Estimates, from a fitted model

# ML-estimated band gap [electron volts]; ML-estimated melting point [kelvin]; ML-estimated thermal conductivity k [W/m·K]; ML-estimated volume per atom V₀ [Å³]
Sr2GdNbO6 = 4.0 2500 2.2 14.25
Fd-3m Ho2Ru2Se7 = 0.45 1500 1.5 21.0
Ag7Au5S6 = 1.7 880 0.58 20.2
TiO1.85S0.15 = 2.2 1800 3.3 11.37
Pnma Rb2SrS2 = 3.6 1300 1.4 33.5
Y0.98Pr0.02Fe4Cu3N12 = 0.73 1200 7.8 11.04
Zn3P0.85Bi0.15N = 0.9 1300 3.2 14.65
Rb2Ga2Te5 = 1.3 860 0.72 36.2
SnS1.9Se0.1 = 2.1 1000 3.2 23.0
Ag2CdNd6O13Sn = 3.4 1800 1.2 15.02
Cd0.94Sn0.06I2 = 3.2 730 0.65 36.6
Tl(NaS)2 = 1.9 870 1.0 24.6
La13N7S9 = 2.1 1900 2.3 23.1
Ca2AlTa0.08Nb0.92O6 = 4.2 2300 3.1 11.05
Ag2CaSe2 (Pnma, #62) = 1.6 1400 0.76 22.9
Lu0.38Tm0.62VO4 = 3.6 2000 6.3 12.94
OS = 3.5 290 4.3 19.49
Bi1.51ClO4Sb0.49Y = 2.2 1400 1.5 16.41
Cu3IS10Sb6 = 1.3 830 0.8 23.5
CaCo3Mn4O12 = 1.1 1700 4.0 9.63
Cu0.97La0.03O = 1.2 1400 5.1 10.51
InLiP2Zn = 1.6 1200 4.6 19.59
PbMo0.88W0.12O4 = 3.5 1300 1.4 15.00
In0.22Ga0.78As = 1.1 1300 10 23.7